Surrogate-model predictions

| Formula | Symmetry | Case | Functional | Binding energy E_b for Al_Ga^× + Mn_Ga^× -> (Al_Ga–Mn_Ga)^× (isolated defects minus complex) [eV] |
|---|---|---|---|---|
| beta-Ga2O3 | C2/m | Al on Ga's site next to Mn on Ga's site | ML-estimated HSE | 0.02 |